Surrogate-model predictions

ML-estimated HSE06 gives N on O's site next to a vacancy of O in monoclinic HfO2 (space group P21/c) a charge-conserving binding energy for N_O(-1) + v_O(+1) → N_O–v_O(0) of 0.44 eV. ML-estimated HSE06 gives the O_C-Ni_i pair in 3C-SiC (space group F-43m) a pair binding energy at total charge +2 of 0.44 eV. estimated HSE06 gives the nearest-neighbour pair of one Si atom in place of a host Ga atom and the Be interstitial in hexagonal GaN a binding energy (positive if they attract) (Si_Ga(+1) + Be_i(+2) → Si_Ga–Be_i(+3)) of -0.97 eV. ML-HSE06 predicts that the complex formed by a Si interstitial and vanadium in an interstitial position in c-Si has a binding energy of the complex (Siᵢ⁰ + vanadiumᵢ⁺¹ → (Siᵢ–vanadiumᵢ)⁺¹, energy cost of separating the pair) of 2.25 eV.